At the ML-r²SCAN level, Mg6AtH3C6 [No. 162] shows a formation energy of -0.13 eV/atom.
According to ML-r²SCAN, Ta4Nb5GaNi9 [No. 123] has a predicted band gap of 0.00 eV.
At the ML-r²SCAN+rVV10 level, KLa7CeTmBr16 [No. 148] shows a mean electron effective mass of 9.4 m_e.
At the ML model of the study of adsorption in HSE06+D4 (starting from r²SCAN's structures) level, Ti2Ni2Pd (101) [No. 136] shows an adsorption energy of O by HSE06+D4 of -2.30 eV.